{"compound": "Mg8V12C15", "space_group": "No. 25", "method": "ML-r2SCAN", "B/G ratio": 1.52}
{"compound": "Ti3CoGe2", "space_group": "No. 164", "method": "ML-r2SCAN", "B/G ratio": 2.10}
{"compound": "ScIrGa5", "space_group": "No. 123", "method": "ML-r2SCAN", "B/G ratio": 2.30}
{"compound": "Hf3ScC2N2", "space_group": "C2/m", "method": "ML-r2SCAN", "B/G ratio": 1.253}
{"compound": "Y15Sc5P4C12", "space_group": "P-3m1", "method": "ML-r2SCAN", "B/G ratio": 1.63}
{"compound": "BaSrCu3As6", "space_group": "No. 164", "method": "ML-r2SCAN", "B/G ratio": 2.39}
{"compound": "Ba2Ag7Hg3", "space_group": "No. 216", "method": "ML-r2SCAN", "B/G ratio": 3.95}
{"compound": "Sr2Fe3In6", "space_group": "P-62m", "method": "ML-r2SCAN", "B/G ratio": 1.95}
{"compound": "TiMnBi2F13", "space_group": "No. 12", "method": "ML-r2SCAN+rVV10", "B/G ratio": 2.03}
{"compound": "SrMgMnO3", "space_group": "No. 44", "method": "ML-r2SCAN+U", "B/G ratio": 1.87}
{"compound": "Bi4SnTe7", "space_group": "No. 11", "method": "ML-r2SCAN+rVV10", "B/G ratio": 1.93}
{"compound": "ErVGa2", "space_group": "No. 63", "method": "ML-r2SCAN", "B/G ratio": 1.47}